ML-r2SCAN+U+rVV10 predicts that a trigonal Sn2GeO6(02-21) slab (space group P321) has an E_vac − E_VBM of 7.44 eV.
ML-r2SCAN predicts that tetragonal Ir3Sm2Ge5 (space group P4/mmm) has a shear modulus μ of 57 GPa.